1. LaW2As5 (P4/mmm): ML-r2SCAN+rVV10 estimated band gap 0.0 eV
2. Ti2GaB3Rh9 (P63/mmc), neutral Ga vacancy, Ga-rich: ML-r²SCAN formation energy 3.0 eV